None of the values below was calculated or measured; each is a machine-learned estimate of what the named method would yield. Some random noise has been added.

Density functional theory with surrogate DFT-r2SCAN puts the relaxed work of separation for W(110) in contact with SrO-terminated cubic perovskite-type SrTiO<sub>3</sub>(001) across an interface containing carbon impurities at 6.6e14 cm⁻² (remark: not checked against measurements) at about 1.0 J/m2.
For the work of separation for the interface between Cr(110) and α-MoB-type WB(112) containing 7.8e14 atoms/cm² of chromium (remark: this method has passed no lab check, and failed one on pairs that react), the surrogate r2SCAN+rVV10 value is about 3.3 J/m2.
For the Na(110)/Ru-terminated caesium chloride-type RuSi(111) boundary decorated with 1.1e15 atoms/cm² of nitrogen (remark: not checked against measurements), the surrogate DFT-r2SCAN relaxed work of adhesion is 1.46 J/m2.
Applied to Ni(001) deposited over 11.0 carbon atoms per square nanometre on In<sub>2</sub>O<sub>3</sub>(110) (bixbyite type) (remark: not checked against measurements), surrogate DFT-r2SCAN gives the relaxed work of separation (impurity left on the energetically preferred surface) as 1.42 J/m2.
The surrogate r2SCAN+rVV10 value of the work of separation after relaxation for the W(110)/rutile-type IrO<sub>2</sub>(100) interface after the addition of chromium impurities at 7.1e14 cm⁻² (remark: this method has passed no lab check, and failed one on pairs that react) is 4.00 J/m2.
Note that the surrogate r2SCAN+rVV10 relaxed separation energy per unit area for Sr(111) in contact with N-terminated ε-Fe2N-type Ta<sub>2</sub>N(-12-11) across an interface containing a sheet density of 5.9e14 hydrogen atoms per cm² (remark: this method has passed no lab check, and failed one on pairs that react) is about 1.6 J/m2.
